{"compound": "intermetallic Zr3Pd2Cu", "space_group": "P4/mmm", "method": "ML-r²SCAN", "formation enthalpy [eV/atom]": -0.43}
{"compound": "Br2H12K8Ni3", "space_group": "Pm-3m", "method": "ML-r²SCAN", "formation enthalpy [eV/atom]": -0.49}